# Values estimated by a neural network for materials that may not exist

When a H interstitial defect in MgCd$_7$Te$_8$ (space group F$\bar{4}$3m) (under the most favorable growth conditions for the defect) is calculated with ML-r2SCAN+rVV10 with HSE06 band edges (remark: further charges may be stable), the defect formation enthalpy with the Fermi energy at midgap is 1.99 eV.
We ran ML-r2SCAN on ScAgPt2 (space group P-3m1) and found that its bulk resistivity at room temperature is 9.0 micro-ohm cm.
We ran ML-r2SCAN on the (100) surface of ScZnIn2 (space group P4/mmm) and found that its workfunction is 4.07 eV.
We ran ML-r2SCAN with hybrid band edges on the interface between Zn$_{0.6}$Zr$_{0.4}$O$_{1.24}$Cl$_{0.31}$ and Si (remark: a learned potential made the glass; this method failed a lab check) and found that its conduction band offset (CBO, Zn$_{0.6}$Zr$_{0.4}$O$_{1.24}$Cl$_{0.31}$ minus Si) is 0.76 eV.
We ran ML-r2SCAN on a (1 1 0)-oriented Ce$_2$Si$_2$S$_7$ surface (space group P$\bar{1}$) and found that its γ$_{surf}$ is 0.40 J/m².
When Ca2As2O7 (space group C2) is calculated with ML-r2SCAN, the hole eff. mass is 5.8 m0.
When a Si-for-Al substitution in Ag$_2$GaAlS$_4$ (space group I$\bar{4}$) is calculated with ML-HSE06 (remark: further charges may be stable), the (+/0) thermodynamic transition level above the valence band edge is 2.65 eV.
When NaAg$_2$(BF$_4$)F$_2$ (space group P1) is calculated with ML-r2SCAN, the hole eff. mass is 8.6 m0.
We ran ML-r2SCANh on ScTl7P8 (space group P-4m2) and found that its electronic dielectric constant is 12.3.
When the interface between PdCu and In$_2$AsP(001) is calculated with ML-r2SCAN, the interfacial energy is 0.02 J/m².
We ran ML-r2SCAN on Nb$_2$Mo$_4$O$_{17}$ (space group P$\bar{1}$) and found that its bulk modulus B$_0$ is 54 GPa.
We ran ML-r2SCAN+rVV10 on non-crystalline Te$_{74}$Ge$_{17}$Sb$_9$ (remark: a learned potential made the glass) and found that its E-modulus is 20.2 GPa.
When a neutral Ni vacancy in Ni3In (space group Pm-3m) (Ni-rich) is calculated with ML-r2SCAN, the formation energy is 0.90 eV.
When the interface between AlIn and HfSiO$_4$ is calculated with ML-r2SCAN (remark: a learned potential made the glass; this method failed a lab check), the effective work function (EWF) is 4.05 eV.
When KNaV$_3$P$_3$O$_{16}$ (space group C2/c) is calculated with ML-r2SCAN+rVV10, the bulk modulus B$_0$ is 51.7 GPa.
When amorphous Sn62Zn27Ga11 oxide is calculated with ML-r2SCAN+rVV10 (remark: a learned potential made the glass), the formation energy per atom (E$_{form}$) is -1.74 eV per atom.